# Predictions of a model fitted to DFT for real and hypothetical materials

V-terminated V$_{3}$Si(001) (A15 structure) covered by Pd(001) by ML-r2SCAN+rVV10 (remark: this method failed a lab check) -> work of separation 4.98 J/m²
LiAuP (Cmce) by ML-r2SCAN+rVV10 -> bulk modulus 67 GPa
Sn(100)–1L-phosphorene interface by ML-r2SCAN+rVV10 -> unrelaxed work of separation 0.46 J/m²
MnS$_{2}$O$_{7}$ (C2) by ML-r2SCAN+U and HSE06 -> electronic permittivity 2.49
PbTi2O6 (C2/m), (20-1) surface by ML-r2SCAN+U -> surface energy 0.91 J/m2
monolayer PtSe2 on Y(10-10) by ML-r2SCAN+rVV10 with HSE06 band edges (remark: this method failed a lab check) -> electron barrier 1.47 eV
Ba$_{2}$Sr$_{2}$LaGe$_{2}$Rh$_{3}$(20$\bar{2}$1) surface (P$\bar{6}$) by ML-r2SCAN -> work function 2.51 eV
Hf$_{2}$Au/ZnO(0001) metal-semiconductor junction by ML-r2SCAN with HSE06 band edges (remark: this method failed a lab check) -> electron barrier -0.44 eV
Y$_{4}$BiSeTe$_{2}$ (P2/m) by ML-r2SCAN -> formation energy -1.57 eV/atom
β-Al$_{1.5}$Ga$_{0.5}$O$_{3}$/β-AlIn$_{0.5}$Ga$_{0.5}$O$_{3}$ heterojunction (substrate: β-AlGaO$_{3}$($\bar{2}$01)) by an ML model of a dielectric-dependent hybrid + spin-orbit coupling (remark: this method failed a lab check) -> electron barrier from the first layer into the second -1.11 eV
TlFe2SnO6 (P1), Sn and Tl on each other's sites, charge: 0 by ML-r2SCAN+U -> energy to exchange two nearby atoms -0.18 eV
W$_{5}$Si$_{3}$/BeTe(001) metal-semiconductor junction by ML-r2SCAN -> interface energy 1.82 J/m²
Sc$_{3}$Ni$_{6}$P$_{5}$ (Pmmn) by ML-r2SCAN -> plasma frequency 2.36 eV
NaMo$_{2}$(PO$_{4}$)$_{3}$ (C2) by ML-HSE06 -> predicted band gap 1.66 eV
PbSnO3/KNbO3 on YInO3(001) by an ML model of a dielectric-dependent hybrid + spin-orbit coupling (remark: this method failed a lab check) -> hole barrier from the first layer into the second 0.34 eV
Sr$_{35}$AcAl$_{7}$Cd$_{2}$Au$_{14}$ (I4/mcm) by ML-r2SCAN -> bulk modulus 27.8 GPa